{"formula": "IrTe2 on CdS(000-1)", "xc": "ML-r2SCAN", "interface energy E_int [J m⁻²]": 0.65}
{"formula": "Pd deposited on Ge(110)", "xc": "ML-r2SCAN", "interface energy E_int [J m⁻²]": -2.75}
{"formula": "ScSn2 on BAs(110)", "xc": "ML-r2SCAN", "interface energy E_int [J m⁻²]": 0.40}
{"formula": "ZrNi deposited on BeTe(001)", "xc": "ML-r2SCAN", "interface energy E_int [J m⁻²]": 0.28}
{"formula": "Zr2Ni deposited on CdTe(110)", "xc": "ML-r2SCAN", "interface energy E_int [J m⁻²]": 0.17}
{"formula": "ErH2 on InP(001)", "xc": "ML-r2SCAN", "interface energy E_int [J m⁻²]": -0.38}
{"formula": "ZrRu2 deposited on c-BN(001)", "xc": "ML-r2SCAN", "interface energy E_int [J m⁻²]": 3.18}
{"formula": "NbNi3 on GaN(000-1)", "xc": "ML-r2SCAN", "interface energy E_int [J m⁻²]": 1.93}
{"formula": "ZrVSi deposited on Ge(111)", "xc": "ML-r2SCAN", "interface energy E_int [J m⁻²]": 0.38}
{"formula": "PtSn deposited on β-Ga2O3(100)", "xc": "ML-r2SCAN", "interface energy E_int [J m⁻²]": 1.48}
{"formula": "TiAl2 on GaAs(110)", "xc": "ML-r2SCAN", "interface energy E_int [J m⁻²]": 0.95}
{"formula": "MoB deposited on 6H-SiC(0001)", "xc": "ML-r2SCAN", "interface energy E_int [J m⁻²]": 2.44}
{"formula": "Ti3SiC2 deposited on 3C-SiC(100)", "xc": "ML-r2SCAN", "interface energy E_int [J m⁻²]": 0.94}
{"formula": "PtAl2 deposited on CdZnTe2(001)", "xc": "ML-r2SCAN", "interface energy E_int [J m⁻²]": 0.87}
{"formula": "PdSn3 deposited on AlN(000-1)", "xc": "ML-r2SCAN", "interface energy E_int [J m⁻²]": 1.74}
{"formula": "Y on GaN(0001)", "xc": "ML-r2SCAN", "interface energy E_int [J m⁻²]": -3.20}
{"formula": "NiAs deposited on diamond(100)", "xc": "ML-r2SCAN", "interface energy E_int [J m⁻²]": 3.96}
{"formula": "TiIr on AlP(110)", "xc": "ML-r2SCAN", "interface energy E_int [J m⁻²]": 0.72}
{"formula": "Zr5Si3 deposited on 3C-SiC(100)", "xc": "ML-r2SCAN", "interface energy E_int [J m⁻²]": 1.99}
{"formula": "MoB deposited on Si(111)", "xc": "ML-r2SCAN", "interface energy E_int [J m⁻²]": 1.51}
{"formula": "CaBi2 deposited on AlGaAs2(001)", "xc": "ML-r2SCAN", "interface energy E_int [J m⁻²]": -0.18}
{"formula": "TaIr3 deposited on 3C-SiC(100)", "xc": "ML-r2SCAN", "interface energy E_int [J m⁻²]": 1.98}
{"formula": "ZrNi deposited on Ga2AsSb(110)", "xc": "ML-r2SCAN", "interface energy E_int [J m⁻²]": -0.03}
{"formula": "TiB deposited on Si(100), with interfacial B", "xc": "ML-r2SCAN", "interface energy E_int [J m⁻²]": 1.16}
{"formula": "AuSn deposited on H-terminated diamond(110)", "xc": "ML-r2SCAN", "interface energy E_int [J m⁻²]": -0.35}
{"formula": "NiBi2 deposited on GaN(000-1)", "xc": "ML-r2SCAN", "interface energy E_int [J m⁻²]": 1.44}
{"formula": "La2Sb deposited on α-Ga2O3(0001)", "xc": "ML-r2SCAN", "interface energy E_int [J m⁻²]": -4.59}
{"formula": "Mn5Ge3 deposited on H-terminated diamond(100)", "xc": "ML-r2SCAN", "interface energy E_int [J m⁻²]": 2.73}
{"formula": "TaPt2 on InGaP2(001)", "xc": "ML-r2SCAN", "interface energy E_int [J m⁻²]": 0.91}
{"formula": "ZrVSi deposited on β-Ga2O3(100)", "xc": "ML-r2SCAN", "interface energy E_int [J m⁻²]": -1.83}
{"formula": "TiAl3 deposited on diamond(110)", "xc": "ML-r2SCAN", "interface energy E_int [J m⁻²]": 3.30}
{"formula": "ScCu2Ga on ZnS(110)", "xc": "ML-r2SCAN", "interface energy E_int [J m⁻²]": -0.59}